Estimates for ideal, clean interfaces

[surrogate r2SCAN+rVV10] cubic cobalt disilicide (110) with a hcp lutetium(101̄0) overlayer: W_sep = 3.68 J/m2
[surrogate r2SCAN+rVV10] Mo(110) on HfGeO4(001) (scheelite structure) (remark: this method failed a lab check: a work of adhesion's change between two substrates): W_sep = 2.42 J/m2
[surrogate r2SCAN+rVV10] rhombohedral calcium cyanamide (011̄2) with a hcp erbium(101̄0) overlayer (remark: this method failed a lab check: work of separation): W_sep = 1.28 J/m2
[surrogate r2SCAN+rVV10] P6/mmm ThNi2(10-11) on Cmcm ScSi(111): W_sep = 2.69 J/m2
[surrogate r2SCAN+rVV10] matlockite-type lead fluorobromide (001) with a monoclinic hafnium tritelluride (001) overlayer (remark: this method failed a lab check: work of separation): W_sep = 0.21 J/m2
[surrogate r2SCAN+rVV10] orthorhombic ruthenium diarsenide (010) with a hexagonal scandium monotelluride (101̄0) overlayer (remark: this method failed a lab check: work of separation): W_sep = 0.9 J/m2
[surrogate r2SCAN+rVV10] tetragonal lanthanum oxychloride (001) with a monoclinic arsenic telluride (100) overlayer: W_sep = 0.21 J/m2
[surrogate r2SCAN+rVV10] cubic tantalum carbide (100) with a rhombohedral bismuth(011̄2) overlayer: W_sep = 0.95 J/m2
[surrogate r2SCAN+rVV10] tetragonal tin dioxide (101) with a CsCl-type YbPd(111) overlayer (remark: this method failed a lab check: work of separation): W_sep = 2.26 J/m2
[surrogate r2SCAN+rVV10] rhombohedral Ba₂BiSbO₆(112̄0) with a rock-salt nickel oxide (100) overlayer: W_sep = 0.96 J/m2
[surrogate r2SCAN+rVV10] tetragonal Nb₄N₅(100) with an orthorhombic Hf₃AlN(021) overlayer: W_sep = 3.61 J/m2
[surrogate r2SCAN+rVV10] P63/mmc Sr(10-11) on P63mc PbI2(0001) [4H polytype] (remark: this method failed a lab check: work of separation): W_sep = 1.15 J/m2
[surrogate r2SCAN+rVV10] Pbcn Rh2S3(100) on I-42d AgGaSe2(101): W_sep = 0.63 J/m2
[surrogate r2SCAN+rVV10] α-Al(100) with a cubic YPd₃(100) overlayer: W_sep = 4.9 J/m2
[surrogate r2SCAN+rVV10] cubic zirconia(111) with an orthorhombic V₂MoO₈(010) overlayer: W_sep = 1.2 J/m2
[surrogate r2SCAN+rVV10] cubic V₃Sn(100) with an orthorhombic scandium monogermanide (001) overlayer: W_sep = 3.36 J/m2
[surrogate r2SCAN+rVV10] P-62m Pd2Si(0001) on Pnnm RuAs2(001) (remark: this method failed a lab check: work of separation): W_sep = 2.55 J/m2
[surrogate r2SCAN+rVV10] antimony(0001) on top of ruthenium dioxide (110) (remark: this method has passed no lab check, and failed one on pairs that react): W_sep = 1.03 J/m2
[surrogate r2SCAN+rVV10] Pd(111) on TaC(110) (rock salt structure) (remark: this method has passed no lab check, and failed one on pairs that react): W_sep = 4.47 J/m2
[surrogate r2SCAN+rVV10] P63/mmc Tc(0001) on Pnma IrSi(011): W_sep = 3.91 J/m2
[surrogate r2SCAN+rVV10] cubic boron arsenide (111)A with a tetragonal tantalum arsenide (101) overlayer (remark: this method failed a lab check: work of separation): W_sep = 2.37 J/m2
[surrogate r2SCAN+rVV10] half-Heusler LiAlSi(110) with a hexagonal tantalum diboride (101̄2) overlayer (remark: this method failed a lab check: work of separation): W_sep = 2.49 J/m2
[surrogate r2SCAN+rVV10] hexagonal palladium silicide (0001) with a hexagonal titanium(0001) overlayer: W_sep = 4.15 J/m2
[surrogate r2SCAN+rVV10] P63/mmc WB2(0001) on P63/mmc Zr3Al3C5(0001): W_sep = 3.51 J/m2